These calculated values have been blurred a little, so none is exact

Calculations on Al_i migration in zinc-blende TeZn (q = +3) with approximate DFT (r2SCAN) (remark: In r2SCAN a form with the displaced host atom further from the guest, or the host further rearranged, lies up to 0.5 eV below the lowest compact form) yield a migration barrier (in all three dimensions) of 0.54 eV.

Calculations on a nearest-neighbor F_O–V_Zr pair in zircon (O4SiZr) with approximate hybrid DFT (HSE06) yield a binding energy (positive if they attract) (F_O(+1) + v_Zr(-2) → F_O–v_Zr(-1)) of 2.03 eV.